Output of a DFT surrogate for materials that may not exist:

[ML-hybrid DFT (HSE06)] C13H14FNO6 (P-1): predicted band gap E_g = 3.80 eV
[ML-hybrid DFT (HSE06)] PtO(NO3)2 (P21): predicted band gap E_g = 2.91 eV
[ML-DD-RSH-CAM] Al9C2O16(BO3) (Cm): predicted band gap E_g = 9.54 eV
[ML-hybrid DFT (HSE06)] Cu2InAsS4 (Pm-3m): predicted band gap E_g = 0.00 eV
[ML-HSE06+D3] AsP3Se6 (P-1): predicted band gap E_g = 2.18 eV
[ML-DD-r2SCANH] Sr12TiSi4O22 (P-42m): predicted band gap E_g = 7.08 eV
[ML-hybrid DFT (HSE06)] Rb2Ba3Te4 (Fmmm): predicted band gap E_g = 2.48 eV
[ML-HSEsol] NaSbO3 (C2/c): predicted band gap E_g = 3.82 eV